Machine-learning estimates, not calculations

- Ru(0001)/BaCu2Se2(101) interface: surrogate r2SCAN+rVV10 (remark: this method failed a lab check: work of separation) work of separation 2.43 J/m²